Estimates for ideal, clean interfaces

Formula & Theory & Remark & Ideal work of separation (W_sep) [J/m²] \\
\hline
I41/amd YSi2(001) on Pm-3m LaAlO3(110) & estimated r2SCAN+rVV10 & this method failed a lab check: work of separation & 1.22 \\
cubic ThTe(110) grown on orthorhombic AlGaN2(100) [wurtzite (11-20)] & estimated r2SCAN+rVV10 & this method failed a lab check: work of separation & 1.8 \\
tetragonal CoPt(100) grown on cubic AlSb(110) & estimated r2SCAN+rVV10 & this method failed a lab check: work of separation & 2.4 \\
cubic Cu3TaTe4(100) grown on orthorhombic PdSe2(001) & estimated r2SCAN+rVV10 & - & 0.61 \\